## H$_{4}$Mn$_{2}$W [Immm], Mn–W antisite pair, charge: 0
ML-r2SCAN meta-GGA results
energy to exchange two nearby atoms: 0.4 eV